Cs4AuI5 (R3m) / ML-hybrid DFT (HSE06) / predicted bandgap energy: 3.62 eV
intermetallic Lu2Cu2In (P4/mbm) / ML-hybrid DFT (HSE06) / predicted bandgap energy: 0.00 eV